SnNa3F7 in Imma, No. 74 by ML-r2SCAN+rVV10 → electron effective mass 0.7 m_e
Hg2CuLiGeTe5Se2 in P-1, No. 2 by ML-r2SCAN+rVV10 → electron effective mass 0.3 m_e
Li12K3RbSi4O16 in I4/m, No. 87 by ML-DFT-r2SCAN → electron effective mass 0.6 m_e
N23H16 in P-1, No. 2 by ML-r2SCAN+rVV10 → electron effective mass 18 m_e
Cs3InO3 in P21/c by ML-DFT-r2SCAN → electron effective mass 0.4 m_e
Ba3Ce3As2P4 in Fd-3m by ML-r2SCAN+rVV10 → electron effective mass 23 m_e
Re2CuCa3Li6C6N in R-3, No. 148 by ML-DFT-r2SCAN → electron effective mass 0.9 m_e
CuAs2O6 in C2/m, No. 12 by ML-r2SCAN+U → electron effective mass 4 m_e